Estimates, from a fitted model

Columns: ML-estimated enthalpy of formation [eV atom⁻¹]; ML-estimated Debye θ [kelvins]; ML-estimated temperature of fusion [kelvins]
TaI5 (tantalum(V) iodide) = -0.47, 99, 660
RhAu = 0.12, 250, 1600
BIF6 = -2.07, 190, 350
SiTa3 (Pm-3n) = -0.33, 280, 2700
intermetallic Pd2Ga5 = -0.44, 310, 820
rubidium lutetium telluride RbLuTe2 = -1.52, 170, 1600
WSeO (P-6m2, #187) = -1.26, 270, 1700
intermetallic Li3Hg2 (P42/mnm, #136) = -0.35, 180, 680
HfNb2 = -0.05, 190, 2100
europium rhodium chloride Eu3RhCl12 = -1.96, 190, 740
BiAsH8 = 0.19, 200, 330
H2SeO3 (P21/c, #14) = -0.89, 280, 430
CoMg(CO3)2 = -1.91, 620, 1300
Pr2Br5 (P21/m) = -2.17, 170, 980
LiH2BrS = -0.83, 220, 470
YGa3 = -0.59, 280, 1300
rubidium aluminum fluoride Rb2Al3F11 = -3.74, 450, 1100
Sr7H12I2 = -0.86, 300, 1200
Rb3Cl3O10 = -0.83, 210, 530
intermetallic Al2Pb = 0.10, 210, 630
Ba5Ga3 = -0.37, 130, 900
Ni3O4 = -1.12, 520, 1600
holmium sodium chloride HoNaCl4 = -2.43, 190, 880
CdCu2SnGe3Se10 = -0.39, 210, 940